These calculated values have been blurred a little, so none is exact

At the approximate HSE06 level, an extra H atom between lattice sites and substitutional Cd on the Ga site side by side in zinc-blende GaP shows a 0/-2 charge-state transition energy above the VBM of 1.41 eV.
According to approximate HSE06, yttrium on the germanium site beside silicon in place of one germanium atom in quartz-type GeO2 (remark: Si_Ge–Y_Ge can rearrange into a lower defect) has a ε(0/-1) referenced to the valence band edge of 1.81 eV.
According to approximate HSE06, a molybdenum vacancy in 2H-MoS2 has a position of the 0/-1 level above the VBM of -0.17 eV.
At the approximate HSE06 level, the As-on-Ga substitution next to the Mg_Ga substitutional defect in ZB GaAs shows a transition level above valence band (+1/0) of 0.84 eV.
According to approximate HSE06, Ba substituting for Hf with W at a site normally held by Hf as its nearest neighbour in m-HfO2 (remark: some electrons of Ba_Hf–W_Hf(-3) may be the host's own) has a position of the -2/-3 level above the VBM of 5.61 eV.
At the approximate HSE06 level, an O atom at an interstitial site beside a Ge_Si substitution in alpha-quartz SiO2 (P3221) shows a ε(-1/-2) referenced to the valence band edge of 5.07 eV.
According to approximate HSE06, substitutional strontium on the hafnium sublattice in HfZrO4 (Pc) (an ordered alloy) (remark: the host may rearrange around Sr_Hf(+2); the host may rearrange around Sr_Hf(+1)) has a transition level above valence band (+2/+1) of 0.54 eV.
At the approximate HSE06 level, an Al atom occupying a Ga site next to Mn substituting for Ga in wurtzite GaN shows a +2/+1 charge-state transition energy above the VBM of 0.51 eV.
At the approximate HSE06 level, C on As's site next to a vacancy of As in zinc-blende AlAs shows a transition level above valence band (0/-2) of 2.14 eV.
According to approximate HSE06, Ge on Al's site next to S on N's site in wurtzite AlN has an energy of the +2/0 transition above the valence band top of 3.74 eV.
According to approximate HSE06, the nearest-neighbour pair of B at a site normally held by Si and one P atom in place of a host Si atom in β-Si3N4 (remark: some electrons of B_Si–P_Si(-4) may be the host's own; B_Si–P_Si(-4) may not be converged) has a E(-2/-4) − E_VBM of 6.23 eV.
According to approximate HSE06, a single Ge atom replacing Zr immediately neighbouring the O interstitial in monoclinic ZrO2 (P21/c) has a ε(+1/0) referenced to the valence band edge of 1.06 eV.
At the approximate HSE06 level, Mg at a B site beside B replacing a N atom in h-BN (remark: B_N–Mg_B(+3) may not be converged) shows a transition level above valence band (+3/+2) of 0.85 eV.
According to approximate HSE06, the La_Zr substitutional defect with La occupying one Zr site as its nearest neighbour in zircon, ZrSiO4 has a -1/-2 level relative to the VBM of 0.62 eV.
At the approximate HSE06 level, a nearest-neighbor pair of a V_Si vacancy and a B_Ge substitution in SiGe, ordered as zinc blende (the real alloy is random) shows a ε(+1/0) above the valence band maximum of -0.17 eV.
According to approximate HSE06, N on O's site next to Si on Ga's site in β-Ga2O3 (remark: the host may rearrange around N_O–Si_Ga(+6); N_O–Si_Ga(+6) may not be converged; N_O–Si_Ga(+5) is lower with its parts further apart; N_O–Si_Ga(+5) has rearranged away from the named sites; the host may rearrange around N_O–Si_Ga(+5); N_O–Si_Ga(+5) may not be converged) has a transition level above valence band (+6/+5) of 1.09 eV.
At the approximate HSE06 level, a complex of the O vacancy and a vacant O site in α-Al2O3 shows a location of ε(+2/+1) above the valence band edge of 3.52 eV.
According to approximate HSE06, a single N atom replacing O directly beside substitutional Zn on the Sn site in tetragonal rutile SnO2 has a E(+2/0) − E_VBM of 2.44 eV.
At the approximate HSE06 level, a complex of substitutional Mg on the Zn site and a single Sn atom replacing Zn at nearest-neighbour separation in B4 ZnO (remark: at or just beyond a band edge in HSE06) shows a +1/0 level, VBM-referenced of 3 eV.
At the approximate HSE06 level, a nearest-neighbor pair of a F atom at an interstitial site and Au in place of one Si atom in silicon shows a transition level for +2/+1 relative to the VBM of 0.13 eV.
At the approximate HSE06 level, F at a site normally held by O with the P_Si substitutional defect as its nearest neighbour in hafnon, HfSiO4 shows a thermodynamic +2/0 level above the valence band of 3.65 eV.
At the approximate HSE06 level, a complex of Ga in place of one In atom and a vacant In site in bixbyite In2O3 (Ia-3) (remark: Ga_In–v_In(+2) can rearrange into a lower defect; the host may rearrange around Ga_In–v_In(+2); the host may rearrange around Ga_In–v_In(+1)) shows a transition level above valence band (+2/+1) of 0.91 eV.
At the approximate HSE06 level, the 1NN complex of N at a site normally held by O with an empty In lattice site in InGaZnO4 (P2/m) (an ordered alloy) (remark: N_O–v_In(+2) may not be converged) shows a transition level above valence band (+2/+1) of 1.9 eV.
According to approximate HSE06, N on the O sublattice and an interstitial H atom on neighbouring sites in cubic Sc2O3 (Ia-3) has a thermodynamic charge transition level (+3/0) from the valence band of 1.93 eV.
At the approximate HSE06 level, a complex of substitutional boron on the carbon sublattice and a V_C vacancy in 3C-SiC shows a location of ε(0/-1) above the valence band edge of 2.03 eV.
At the approximate HSE06 level, a single Se vacancy in the first coordination shell of substitutional N on the Se site in 2H-WSe2 shows a transition level above valence band (+1/0) of 0.29 eV.
According to approximate HSE06, an empty Ca lattice site adjacent to the F vacancy in fluorite CaF2 has a transition level for -1/-2 relative to the VBM of 8.49 eV.
According to approximate HSE06, a complex of substitutional In on the Sn sublattice and a Na_Sn substitution in litharge-type SnO has a transition level above valence band (0/-2) of -0.53 eV.
According to approximate HSE06, one Mg atom in place of a host Cu atom with interstitial H as its nearest neighbour in cuprite Cu2O (remark: the host may rearrange around Mg_Cu–H_i(+1); the host may rearrange around Mg_Cu–H_i(0)) has a position of the +1/0 level above the VBM of 0.79 eV.
At the approximate HSE06 level, the V_O defect as a nearest neighbour of the O monovacancy in wurtzite BeO (remark: v_O–v_O(+4) may not be converged) shows a +4/+2 level, VBM-referenced of 2.8 eV.